Estimates from a network trained on simulations

ML-r2SCAN shifted to the HSE06 gap gives TiH12C13O8 [P2_1/c, no. 14] a birefringence Δn at long wavelengths of 0.31.
ML-r2SCAN shifted to the HSE06 gap predicts that Si5O(AsO4)6 [P2_1/c, no. 14] has a birefringence Δn at long wavelengths of 0.0145.
ML-r2SCAN+rVV10 shifted to the HSE06 gap predicts that Cs2HgI2F2 [I4/mmm] has a birefringence Δn at long wavelengths of 0.257.
ML-r2SCAN+rVV10 shifted to the HSE06 gap predicts that C28H22Cl4Sb2Pt [P-1, no. 2] has a birefringence Δn at long wavelengths of 0.202.
ML-r2SCAN+rVV10 shifted to the HSE06 gap predicts that SrMgZnPbSe4 [P2/m, no. 10] has a birefringence Δn at long wavelengths of 0.079.
ML-r2SCAN shifted to the HSE06 gap gives Cu2GeSe2Te [Cmc21] a birefringence Δn at long wavelengths of 0.32.
ML-r2SCAN+rVV10 shifted to the HSE06 gap predicts that K2SnSbF [P2_1/m, no. 11] has a birefringence Δn at long wavelengths of 0.95.
ML-r2SCAN+U shifted to the HSE06 gap predicts that CoGeAlO6 [P4_2nm, no. 102] has a birefringence Δn at long wavelengths of 0.115.
ML-r2SCAN shifted to the HSE06 gap gives Sr9Y2Nb2Ru2O22 [P1, no. 1] a birefringence Δn at long wavelengths of 0.037.
ML-r2SCAN shifted to the HSE06 gap predicts that CaSeO3 [R3c] has a birefringence Δn at long wavelengths of 0.116.
ML-r2SCAN shifted to the HSE06 gap + SOC gives Y3NbO7 [C222_1, no. 20] a birefringence Δn at long wavelengths of 0.060.
ML-r2SCAN shifted to the HSE06 gap gives MgCuCeSe3 [Cmcm, no. 63] a birefringence Δn at long wavelengths of 0.080.